Estimates for ideal, clean interfaces

{"formula": "I-42m Cu2CdSiTe4(001) on I-42m Cu2ZnSiTe4(001)", "xc": "surrogate r2SCAN+rVV10", "work of separation [J/m^2]": 0.63}
{"formula": "rhodium monotelluride (10-10) with a bismuth (01-12) overlayer", "xc": "surrogate r2SCAN+rVV10", "work of separation [J/m^2]": 0.7}
{"formula": "lutetium monosulfide (100) with a TiTc (100) overlayer", "xc": "surrogate r2SCAN+rVV10", "work of separation [J/m^2]": 2.57}
{"formula": "Pm-3m YMg(111) on Fm-3m BaS(100)", "xc": "surrogate r2SCAN+rVV10", "remark": "this method failed a lab check: work of separation", "work of separation [J/m^2]": 1.07}
{"formula": "cubic boron nitride (111)A with a magnesium antimonide (0001) overlayer", "xc": "surrogate r2SCAN+rVV10", "work of separation [J/m^2]": 1.72}
{"formula": "Pm-3m ScF3(110) on P-4m2 Si3Ge(110) [diamond structure (100)]", "xc": "surrogate r2SCAN+rVV10", "work of separation [J/m^2]": 0.82}
{"formula": "Pnma Cr3C2(001) on Cmcm AgCuS(010)", "xc": "surrogate r2SCAN+rVV10", "remark": "this method failed a lab check: work of separation", "work of separation [J/m^2]": 2.65}
{"formula": "strontium fluoride (111) with a rhombohedral alumina (01-12) overlayer", "xc": "surrogate r2SCAN+rVV10", "work of separation [J/m^2]": 1.4}
{"formula": "tantalum (100) with a chromium tetraboride (001) overlayer", "xc": "surrogate r2SCAN+rVV10", "work of separation [J/m^2]": 4.76}
{"formula": "niobium (110)/B-terminated aluminium diboride-structured zirconium diboride (0001) interface", "xc": "surrogate r2SCAN+rVV10", "remark": "this method has passed no lab check, and failed one on pairs that react", "work of separation [J/m^2]": 6.99}
{"formula": "I41/amd Sn(101) on R-3m Ti8C5(01-15)", "xc": "surrogate r2SCAN+rVV10", "work of separation [J/m^2]": 2.74}
{"formula": "tin disulfide (0001) with a BaAg2 (112) overlayer", "xc": "surrogate r2SCAN+rVV10", "remark": "this method failed a lab check: work of separation", "work of separation [J/m^2]": 1.08}
{"formula": "Pnma Co2Si(001) on Fm-3m Au(110)", "xc": "surrogate r2SCAN+rVV10", "work of separation [J/m^2]": 2.89}
{"formula": "Pd(111) on Mo2N(100) (anti-anatase structure)", "xc": "surrogate r2SCAN+rVV10", "remark": "this method has passed no lab check, and failed one on pairs that react", "work of separation [J/m^2]": 3.71}
{"formula": "R3m MoS2(0001) on I41/a SrMoO4(001)", "xc": "surrogate r2SCAN+rVV10", "work of separation [J/m^2]": 0.32}
{"formula": "silver (111) with a cobalt digermanide (110) overlayer", "xc": "surrogate r2SCAN+rVV10", "work of separation [J/m^2]": 1.98}
{"formula": "Cu2SiS3 (010) with an Al2Ge2O7 (100) overlayer", "xc": "surrogate r2SCAN+rVV10", "work of separation [J/m^2]": 0.99}
{"formula": "potassium zinc fluoride (100) with a ditantalum silicide (101) overlayer", "xc": "surrogate r2SCAN+rVV10", "remark": "this method failed a lab check: work of separation", "work of separation [J/m^2]": 1.39}
{"formula": "zinc orthostannate (001) [spinel (100)] with a Cu2CdGeTe4 (001) overlayer", "xc": "surrogate r2SCAN+rVV10", "work of separation [J/m^2]": 0.92}
{"formula": "scandium tantalate (110) with an aluminum (111) overlayer", "xc": "surrogate r2SCAN+rVV10", "remark": "this method failed a lab check: work of separation", "work of separation [J/m^2]": 0.8}
{"formula": "Pm-3m NbIr3(100) on Fm-3m LaSe(100)", "xc": "surrogate r2SCAN+rVV10", "work of separation [J/m^2]": 2.81}
{"formula": "silica (001) [I-42d] with a ZrMo2 (100) overlayer", "xc": "surrogate r2SCAN+rVV10", "remark": "this method failed a lab check: work of separation", "work of separation [J/m^2]": 2.9}
{"formula": "cesium bromide (100) with a sodium (110) overlayer", "xc": "surrogate r2SCAN+rVV10", "remark": "this method failed a lab check: work of separation", "work of separation [J/m^2]": 0.2}
{"formula": "I4/mcm Mo5Si3(110) on P63/mmc Tc(0001)", "xc": "surrogate r2SCAN+rVV10", "work of separation [J/m^2]": 4.97}